Estimates from a network trained on simulations for real and hypothetical materials:

When the triclinic HfZrO4(110) [baddeleyite (110)]/cubic GaAs(110) heterojunction is calculated with ML-r2SCAN+rVV10 with HSE06 band edges, the valence band offset (HfZrO4 relative to GaAs) is -3.18 eV. When the monoclinic K2PaF7(11-1)/tetragonal ZnCN2(100) heterojunction is calculated with ML-r2SCAN+rVV10 with HSE06 band edges, the valence band offset (K2PaF7 relative to ZnCN2) is -3.33 eV. When the spinel ZnRh2O4(110)/cubic ScNiSb(110) heterojunction is calculated with ML-r2SCAN+rVV10 with HSE06 band edges, the valence band offset (ZnRh2O4 relative to ScNiSb) is -1.48 eV. When P213 RuSi(110) on P63/mmc MoS2(0001) is calculated with ML-r2SCAN+rVV10 with HSE06 band edges, the valence band offset (RuSi relative to MoS2) is 0.48 eV.